Machine-learning estimates, not calculations

{"compound": "monoclinic hafnium dioxide", "space_group": "#14", "system": "B-Ta pair (B_Hf–Ta_Hf)", "method": "ML-HSE06", "remark": "shallow levels aren't counted", "triple acceptor level (2−/3−) below Ec [eV]": 0.28}